Crystal	Space group	Case	Functional	Remark	Result
tetragonal K2Cu2HfTe4	P42/mcm, No. 132	neutral K vacancy (V_K), K-rich	ML-DFT-r2SCAN	-	defect formation enthalpy ΔHf 2.8 eV
AlSb0.6875As0.3125/InP heterojunction, (110) orientation, at the in-plane lattice constant of InP	-	-	ML-HSE06 + SOC	this method failed a lab check	barrier height for electrons going from the first layer to the second layer -0.5 eV